Surrogate-model predictions

Q: What does surrogate hybrid DFT (HSE06) give for N substituting for O paired with Re substituting for Hf in monoclinic HfO2 (remark: shallow levels aren't counted)?
A: The double acceptor level (−1/−2) below Ec is 0.58 eV.

Task: estimate the surrogate hybrid DFT (HSE06) result for La on Zr's site next to interstitial Li in HfZrO4 in Pc (an ordered alloy) (remark: shallow levels aren't counted).
Answer: double donor level (+2/+1) below Ec 5.12 eV